Rough figures, taken from calculations and perturbed at random

We ran approximate HSE06 on a complex of the Ti-on-Hf substitution and the Lu_Hf substitutional defect at nearest-neighbour separation in monoclinic HfO2 and found that its binding energy (positive if they attract) (Lu_Hf(0) + Ti_Hf(0) → Lu_Hf–Ti_Hf(0)) is 0.31 eV.